Estimated by a model fitted to DFT

- ZnTe, W on interstitial sites in the +1 charge state, zinc-blende: surrogate r2SCAN rate-limiting migration barrier 1.1 eV
- CdTe (F-43m), S_i in charge state 0, zinc-blende: ML-predicted r2SCAN activation energy for migration 0.54 eV